# Properties predicted by machine learning for real and hypothetical materials

Within ML-r2SCAN meta-GGA, triclinic Cr6BN (P-1) is found to have a ρ × λ (best axis) of 50 ×10⁻¹⁶ Ω m². Within ML-r2SCAN meta-GGA, triclinic Pt12Ru3Y14Sr7 (P1) is found to have a ρ × λ (best axis) of 31 ×10⁻¹⁶ Ω m². tetragonal NbHf2Mg (P4/mmm) was studied in ML-r2SCAN meta-GGA, where its ρ × λ (best axis) equals 9 ×10⁻¹⁶ Ω m². Within ML-r2SCAN meta-GGA, orthorhombic Pd2NiZnSc8Y3 (Immm) is found to have a ρ × λ (best axis) of 23 ×10⁻¹⁶ Ω m². Within ML-r2SCAN meta-GGA, hexagonal IrCo3Nb2 (P63/mmc) is found to have a ρ × λ (best axis) of 17 ×10⁻¹⁶ Ω m². Within ML-r2SCAN meta-GGA, orthorhombic Cu4RhLa (Cmmm) is found to have a ρ × λ (best axis) of 11 ×10⁻¹⁶ Ω m². monoclinic Sn2Fe2Sc2O (C2/m) was studied in ML-r2SCAN meta-GGA, where its ρ × λ (best axis) equals 20 ×10⁻¹⁶ Ω m². CrRh2ZnPb (P4/mmm) was studied in ML-r2SCAN meta-GGA, where its ρ × λ (best axis) equals 17 ×10⁻¹⁶ Ω m². Within ML-r2SCAN meta-GGA, tetragonal RhMn2Nb (P4/mmm) is found to have a ρ × λ (best axis) of 14 ×10⁻¹⁶ Ω m². La8PdAu4 (R-3m) was studied in ML-r2SCAN meta-GGA, where its ρ × λ (best axis) equals 26 ×10⁻¹⁶ Ω m². orthorhombic RhNi3Ca4 (Pmm2) was studied in ML-r2SCAN meta-GGA, where its ρ × λ (best axis) equals 18 ×10⁻¹⁶ Ω m². Within ML-r2SCAN meta-GGA, rhombohedral Hf3Cu8Ca (R3m) is found to have a ρ × λ (best axis) of 14 ×10⁻¹⁶ Ω m². Within ML-r2SCAN meta-GGA, ZrTi4Al (Pmma) is found to have a ρ × λ (best axis) of 19 ×10⁻¹⁶ Ω m². monoclinic Au2Ca8O (C2/m) was studied in ML-r2SCAN+rVV10, where its ρ × λ (best axis) equals 21 ×10⁻¹⁶ Ω m². Within ML-r2SCAN+rVV10, monoclinic Cd2Sr3Sb4 (C2/m) is found to have a ρ × λ (best axis) of 83 ×10⁻¹⁶ Ω m². Within ML-r2SCAN meta-GGA, monoclinic Al3Sn2Sr (C2/m) is found to have a ρ × λ (best axis) of 18 ×10⁻¹⁶ Ω m².